Estimates from a network trained on simulations for real and hypothetical materials (not calculations):

formula  symmetry  system  theory  remark  result
silicon yttrium tantalum oxide glass (Si0.56Y0.34Ta0.1O1.88)  -  -  ML-HSE06  a learned potential made the glass  predicted energy gap including band tails 5.44 eV
WMo2Al  #131  -  ML-r²SCAN  -  predicted E_gap 0.00 eV
CaCoGa(100) slab  #12  -  ML-r²SCAN  -  surface formation energy 0.73 J m⁻²
LaBN2(010) slab  #2  from the bulk band edges  ML-HSE06  -  VBM depth below vacuum 5.17 eV
two-layer black phosphorus  -  -  ML-r2SCAN+rVV10  this method failed a lab check  work of separation 0.374 J m⁻²
Mg2TeSe  #122  bromine dopant on a tellurium site (Br(Te))  ML-r2SCAN+rVV10 with HSE06 band edges  further charges may be stable  trap level E_t − E_v (+1/0) 3.18 eV
barium magnesium tungstate  Fm-3m, No. 225  substitutional thorium on the barium site  ML-HSE06  further charges may be stable  trap level E_t − E_v (+1/0) 4.07 eV
Rb2Sr2NpO6(201) slab  #12  -  ML-r²SCAN  -  VBM depth below vacuum 2.99 eV
Se-As glass (48 at.% As, balance Se)  -  -  ML-HSE06  a learned potential made the glass  predicted electronic band gap ignoring tail states 2.11 eV
indium  #139  dilute Ti solute  ML-r²SCAN  -  solution energy relative to the elemental solute 0.28 eV
Mg5Y6Ga  Immm  -  ML-r²SCAN  -  formation energy -0.16 eV atom⁻¹
In0.375Ga0.625As0.0625Sb0.9375/In0.0625Al0.625Ga0.3125As interface, coherently strained to (001)-oriented GaSb  -  -  ML-HSE06 with spin–orbit coupling  this method failed a lab check  CBO (In0.0625Al0.625Ga0.3125As relative to In0.375Ga0.625As0.0625Sb0.9375) 0.02 eV
film of orthorhombic OsP2(010) on tetragonal RbN3(112)  -  -  ML-r2SCAN+rVV10 with HSE06 band edges  -  VBO (OsP2 relative to RbN3) 1.62 eV
Y2AuGe  P21/m  Au and Ge on each other's sites, charge: 0  ML-r²SCAN  -  swap energy ΔE_swap for two nearby atoms 0.26 eV
platinum  -  dilute Al solute  ML-r²SCAN  -  solution energy relative to the elemental solute -2.96 eV
body-centered cubic Mo(110) contact to orthorhombic Sb2Se3(100)  -  -  ML-r2SCAN+rVV10 with HSE06 band edges  this method failed a lab check  Schottky barrier Φ_n 0.72 eV